compound  functional  interface energy [J/m²]
Hf$_3$Si$_2$ in contact with ZnO(0001)  ML-r2SCAN  -3.36